Machine-learning estimates, not calculations

1. ordered Hf0.5Zr0.5O2 [Pc], In-O pair (In_Zr–O_i), ordered mixed crystal: ML-predicted HSE06 hybrid DFT binding energy (positive if they attract) (Fermi level at the host's own trapped hole's level) 0.5 eV